Machine-learning estimates, not calculations

compound & theory & remark & work of separation [J m⁻²] \\
\hline
P-3c1 Mg4Ta2O9(0001) on P63/mmc WSe2(0001) & ML-r2SCAN+rVV10 & - & 0.46 \\
TiN(001) on Bi2O3(010) (bismite structure) & ML-r2SCAN+rVV10 & this method failed a lab check: a work of adhesion's change between two substrates & 0.85 \\
I4/mcm Pt3Ge(101) on P-6m2 LiPd(10-11) & ML-r2SCAN+rVV10 & - & 2.94 \\
I4/mcm W5Si3(110) on Fm-3m Rb2Se(110) & ML-r2SCAN+rVV10 & this method failed a lab check: work of separation & 1.01 \\
tetragonal SrWO4 (112) covered by monoclinic NbTe2 (10-1) & ML-r2SCAN+rVV10 & this method failed a lab check: work of separation & 0.36 \\
P63/mmc Re(0001) on Fddd TiGe2(010) & ML-r2SCAN+rVV10 & - & 3.65 \\
P4/mmm MnAl(001) on Im-3 IrAs3(100) & ML-r2SCAN+rVV10 & this method failed a lab check: work of separation & 2.92 \\
orthorhombic Al4CO4 (010) covered by trigonal BaSb2O6 (11-20) & ML-r2SCAN+rVV10 & - & 1.65 \\
monoclinic HfZrO4 (001) [ferroelectric hafnia (100)] covered by cubic Ta3Al2C (100) & ML-r2SCAN+rVV10 & this method failed a lab check: work of separation & 2.39 \\
interface between Pb (001) and NaTaO3 (120) & ML-r2SCAN+rVV10 & this method failed a lab check: a work of adhesion's change between two substrates & 0.36 \\
cubic Fe4N (111) covered by cubic Ca (111) & ML-r2SCAN+rVV10 & - & 2.57 \\
interface between Y (0001) and B-terminated ReB2 (0001) & ML-r2SCAN+rVV10 & this method has passed no lab check, and failed one on pairs that react & 3.84 \\
P-Ti3AlC (110) covered by cubic ZrN (100) & ML-r2SCAN+rVV10 & - & 3.37 \\
monoclinic Te2O5 (001) covered by orthorhombic BaI2 (101) & ML-r2SCAN+rVV10 & - & 0.59 \\
rhombohedral Ba2PCl (0001) covered by cubic ZrIr3 (111) & ML-r2SCAN+rVV10 & this method failed a lab check: work of separation & 0.75 \\
hexagonal Ba4Ta2O9 (0001) covered by A15 Cr3Si (111) & ML-r2SCAN+rVV10 & this method failed a lab check: work of separation & 0.95 \\
I4/mmm TiAl3(001) on Pnma SrHfO3(010) & ML-r2SCAN+rVV10 & this method failed a lab check: work of separation & 1.63 \\
cubic SnTe (100) covered by orthorhombic CaSO4 (010) & ML-r2SCAN+rVV10 & - & 0.23 \\
InSe (0001) [P63/mmc] covered by cubic Si (111) & ML-r2SCAN+rVV10 & - & 0.95 \\
TiO2 (101) [P42/mnm] covered by trigonal ZrTe2 (0001) & ML-r2SCAN+rVV10 & this method failed a lab check: work of separation & 0.28 \\
monoclinic Y2SiO5 (11-1) covered by orthorhombic Sr2Si (010) & ML-r2SCAN+rVV10 & - & 1.46 \\
orthorhombic GaO2H (100) covered by cubic BaO (100) & ML-r2SCAN+rVV10 & - & 0.83 \\
C2/m Ti8Se3(20-1) on P-6m2 NbN(10-10) & ML-r2SCAN+rVV10 & - & 4.12 \\
Fm-3m Ag(100) on Fd-3m ZnFe2O4(100) & ML-r2SCAN+rVV10 & this method failed a lab check: work of separation & 1.45 \\
cubic PbTiO3 (100) covered by cubic ErSb (100) & ML-r2SCAN+rVV10 & this method failed a lab check: work of separation & 1.17 \\
cubic TiW (100) [bcc (100)] covered by cubic MgPd (111) & ML-r2SCAN+rVV10 & - & 3.6 \\
orthorhombic NbB (111) covered by hexagonal TiB2 (10-11) & ML-r2SCAN+rVV10 & - & 5.13 \\
cubic SrF2 (111) covered by β-BaB2O4 (11-20) & ML-r2SCAN+rVV10 & - & 0.6 \\
Ca(001) on C-ended WC(0001) (tungsten carbide structure) & ML-r2SCAN+rVV10 & this method has passed no lab check, and failed one on pairs that react & 3.63 \\
cubic KCl (100) covered by cubic LaS (100) & ML-r2SCAN+rVV10 & this method failed a lab check: work of separation & 0.27 \\
tetragonal PdHg (101) covered by tetragonal TiAl (001) & ML-r2SCAN+rVV10 & - & 3.51 \\
cubic NbRuSb (100) covered by cubic Ca (100) & ML-r2SCAN+rVV10 & this method failed a lab check: work of separation & 1.98 \\